# Values estimated by a neural network for materials that may not exist (not simulated directly)

ML-r²SCAN+rVV10 run on P63mc BeO(10-10) on I-42d CuAlTe2(110) (remark: this method failed a lab check) finished: work of interfacial separation = 0.46 J/m2
ML-r²SCAN+rVV10 run on I41/a strontium molybdate (001) on a P213 cobalt monosilicide (110) substrate (remark: this method failed a lab check) finished: work of interfacial separation = 0.89 J/m2
ML-r²SCAN+rVV10 run on Pnma antimony selenide (101) on a P63/mmc SrAgP(10-10) substrate (remark: this method failed a lab check) finished: work of interfacial separation = 0.61 J/m2
ML-r²SCAN+rVV10 run on Pm-3m LuMg(100) on a P4/nmm bismuth oxyfluoride (001) substrate (remark: this method failed a lab check) finished: work of interfacial separation = 3.37 J/m2